Estimates for ideal, clean interfaces

perovskite LaLuO$_{3}$(100)/rock-salt LiF(100) interface | ML-predicted r2SCAN+rVV10 | work of separation 0.63 J/m²
orthorhombic perovskite-structured YAlO$_{3}$(100) with a Zr(0001) overlayer | ML-predicted r2SCAN+rVV10 (remark: this method failed a lab check: a work of adhesion's change between two substrates) | work of separation 2.27 J/m²
trigonal Li$_{2}$ZrF$_{6}$(10-11)/hexagonal AlN(10-10) interface | ML-predicted r2SCAN+rVV10 | work of separation 1.08 J/m²
orthorhombic Nb$_{2}$C(011)/tetragonal Cu$_{2}$ZnSnSe$_{4}$(100) interface | ML-predicted r2SCAN+rVV10 (remark: this method failed a lab check: work of separation) | work of separation 2.68 J/m²
orthorhombic TaNi$_{3}$(010)/cubic Li$_{2}$Se(111) interface | ML-predicted r2SCAN+rVV10 (remark: this method failed a lab check: work of separation) | work of separation 1.34 J/m²
CuAl2-structured Ni$_{2}$B(112) with a Li(110) overlayer | ML-predicted r2SCAN+rVV10 (remark: this method has passed no lab check, and failed one on pairs that react) | work of separation 2.78 J/m²
Pm-3m VTc(110) on R3m ZrCl2(0001) | ML-predicted r2SCAN+rVV10 (remark: this method failed a lab check: work of separation) | work of separation 0.32 J/m²
hexagonal SrPd$_{5}$(0001)/cubic YB$_{12}$(111) interface | ML-predicted r2SCAN+rVV10 | work of separation 4.6 J/m²
I4/mmm NbGa3(112) on R-3 MgPdF6(01-12) | ML-predicted r2SCAN+rVV10 (remark: this method failed a lab check: work of separation) | work of separation 2.97 J/m²
orthorhombic Cu$_{2}$SnTe$_{3}$(010)/tetragonal TiAlN$_{2}$(001) [rock salt (100)] interface | ML-predicted r2SCAN+rVV10 | work of separation 1.06 J/m²
CrB-type TaB(010)/orthorhombic PdGe(111) interface | ML-predicted r2SCAN+rVV10 | work of separation 3.86 J/m²
orthorhombic YSi(111)/orthorhombic SrHfO$_{3}$(001) interface | ML-predicted r2SCAN+rVV10 (remark: this method failed a lab check: work of separation) | work of separation 1.71 J/m²
L21 Co$_{2}$MnAl(100)/bcc Cs(100) interface | ML-predicted r2SCAN+rVV10 | work of separation 1.05 J/m²
P63/mmc Ru(10-11) on R-3 Pd20Te7(11-20) | ML-predicted r2SCAN+rVV10 | work of separation 3.46 J/m²
hexagonal Re(10-10)/cubic LuS(100) interface | ML-predicted r2SCAN+rVV10 | work of separation 2.46 J/m²
tetragonal Ti$_{3}$Ge(101)/tetragonal Mo$_{5}$Ge$_{3}$(101) interface | ML-predicted r2SCAN+rVV10 | work of separation 4.18 J/m²
δ-Ni$_{2}$Si(100)/orthorhombic Bi$_{2}$O$_{2}$S(021) interface | ML-predicted r2SCAN+rVV10 (remark: this method failed a lab check: work of separation) | work of separation 1.49 J/m²
cubic ZrN(100)/orthorhombic HfSi(210) interface | ML-predicted r2SCAN+rVV10 | work of separation 1.73 J/m²
cubic YPt$_{3}$(100)/face-centered cubic Ag(100) interface | ML-predicted r2SCAN+rVV10 | work of separation 3.48 J/m²
orthorhombic ZrGe$_{2}$(010)/B2 TbMg(100) interface | ML-predicted r2SCAN+rVV10 | work of separation 3.3 J/m²
I-42d MgSiAs2(110) on P4bm Ba2TiSi2O8(100) | ML-predicted r2SCAN+rVV10 | work of separation 1.06 J/m²
rhombohedral Ti$_{8}$C$_{5}$(01-12)/orthorhombic Ir$_{3}$Si$_{4}$(100) interface | ML-predicted r2SCAN+rVV10 | work of separation 3.36 J/m²
orthorhombic perovskite-structured NaTaO$_{3}$(001) with an Os(0001) overlayer | ML-predicted r2SCAN+rVV10 (remark: this method failed a lab check: a work of adhesion's change between two substrates) | work of separation 1.14 J/m²
R-3m Bi4Se3(0001) on Fm-3m LaSe(100) | ML-predicted r2SCAN+rVV10 | work of separation 0.94 J/m²